Surrogate-model predictions

surrogate HSE06 gives the Na interstitial adjacent to H substituting for Si in 4H-SiC (remark: shallow levels aren't counted) a transition level above valence band (0/-1) of 1.1 eV.